# Predictions of a model fitted to DFT for possibly hypothetical materials (not simulated directly)

With ML-DFT (r2SCAN), we obtain for Sr4CaLa2O8 [I4/mmm] a mean LO phonon frequency ω$_{LO}$ of 55.1 meV.